ML-r2SCAN+rVV10 gives a-Ta<sub>12.3</sub>Al<sub>11.3</sub>Ti<sub>7</sub>Si<sub>2.7</sub>O<sub>66.8</sub> (remark: a learned potential made the glass) a density of 5.31 g/cm³.

ML-r2SCAN+rVV10 predicts that a-Hf<sub>19.8</sub>Nb<sub>8.3</sub>Si<sub>3.8</sub>O<sub>68.1</sub> (remark: a learned potential made the glass) has a density of 7.12 g/cm³.

ML-r2SCAN+rVV10 predicts that a-TaGeSe (atomic ratio Ta:Ge:Se = 13:63:24) (remark: a learned potential made the glass) has a density of 6.18 g/cm³.

ML-r2SCAN+rVV10 gives a-Sn<sub>29.4</sub>In<sub>3.1</sub>B<sub>1.7</sub>O<sub>65.9</sub> (remark: a learned potential made the glass) a density of 6.47 g/cm³.

ML-r2SCAN+rVV10 predicts that a-In<sub>28</sub>Zr<sub>5.8</sub>Al<sub>5</sub>O<sub>61.2</sub> (remark: a learned potential made the glass) has a density of 6.23 g/cm³.

ML-r2SCAN+rVV10 predicts that amorphous Pb35Ta35Hf30 oxide (remark: a learned potential made the glass) has a density of 8.43 g/cm³.

ML-r2SCAN+rVV10 predicts that a-In<sub>16</sub>Sn<sub>11.2</sub>Ge<sub>6.3</sub>Zn<sub>3.7</sub>O<sub>62.8</sub> (remark: a learned potential made the glass) has a density of 6.31 g/cm³.

ML-r²SCAN predicts that amorphous CoInFeNb alloy (atomic ratio Co:In:Fe:Nb = 38:34:23:5) (remark: a learned potential made the glass) has a density of 8.37 g/cm³.

ML-r2SCAN+rVV10 gives a-Si<sub>19.5</sub>Al<sub>10.1</sub>Y<sub>6.5</sub>O<sub>63.9</sub> (remark: a learned potential made the glass) a density of 3.04 g/cm³.

ML-r²SCAN predicts that amorphous NiFeNbTa alloy (atomic ratio Ni:Fe:Nb:Ta = 60:15:15:10) (remark: a learned potential made the glass) has a density of 9.98 g/cm³.

ML-r2SCAN+rVV10 predicts that a-GeSbTe (atomic ratio Ge:Sb:Te = 10:4:86) (remark: a learned potential made the glass) has a density of 5.63 g/cm³.

ML-r2SCAN+rVV10 predicts that amorphous 86.4ZrO2·13.6Bi2O3 (remark: a learned potential made the glass) has a density of 6.34 g/cm³.

ML-r2SCAN+rVV10 gives amorphous Ti90La10 oxide (remark: a learned potential made the glass) a density of 4.26 g/cm³.

ML-r2SCAN+rVV10 gives amorphous Nb8Sb79Te13 (remark: a learned potential made the glass) a density of 6.13 g/cm³.

ML-r2SCAN+rVV10 gives a-Ti<sub>16.7</sub>Zr<sub>9.7</sub>Bi<sub>8.3</sub>O<sub>65.3</sub> (remark: a learned potential made the glass) a density of 5.77 g/cm³.

ML-r²SCAN predicts that amorphous La70B21N9 (remark: a learned potential made the glass) has a density of 6.01 g/cm³.

ML-r2SCAN+rVV10 gives a-Al<sub>21.3</sub>P<sub>8.2</sub>Si<sub>6</sub>O<sub>64.5</sub> (remark: a learned potential made the glass) a density of 2.70 g/cm³.

ML-r2SCAN+rVV10 predicts that a-Te<sub>20.7</sub>Zr<sub>12.7</sub>O<sub>66.7</sub> (remark: a learned potential made the glass) has a density of 5.28 g/cm³.

ML-r2SCAN+rVV10 predicts that a-In<sub>31.6</sub>Al<sub>4.8</sub>Ga<sub>3.6</sub>O<sub>60</sub> (remark: a learned potential made the glass) has a density of 6.39 g/cm³.

ML-r2SCAN+rVV10 predicts that a-Hf–Y–Al–O–N (25.1 at.% Hf, 9.3 at.% Y, 6.1 at.% Al, 31.5 at.% O and 27.9 at.% N) (remark: a learned potential made the glass) has a density of 8.01 g/cm³.

ML-r2SCAN+rVV10 gives a-Ga<sub>13.9</sub>Ge<sub>11</sub>Al<sub>8.2</sub>K<sub>7.8</sub>O<sub>59.1</sub> (remark: a learned potential made the glass) a density of 3.77 g/cm³.

ML-r2SCAN+rVV10 predicts that amorphous Ge21Sb20Se59 (remark: a learned potential made the glass) has a density of 4.80 g/cm³.

ML-r²SCAN predicts that amorphous GaPb alloy (atomic ratio Ga:Pb = 57:43) (remark: a learned potential made the glass) has a density of 7.71 g/cm³.

ML-r2SCAN+rVV10 gives amorphous Hf74Al16B10 oxynitride with 50% N (remark: a learned potential made the glass) a density of 8.67 g/cm³.